ML-DFT-r2SCAN predicts that a dilute La impurity in bcc Ta has a ΔH_sol (elemental solute reference) of 2.89 eV.

ML-r²SCAN+rVV10 predicts that the (010) face of K2CaUSe4 [P2/m] has a surface energy of 0.55 J/m^2.